La3Cr2Si4 in C2/m was studied in ML-r2SCAN, where its minimum unscreened plasma frequency equals 1.27 eV.